Within ML-r²SCAN, CsSmC2O6 in C2/c, #15 is found to have an electron effective mass m* of 1.18 m_e.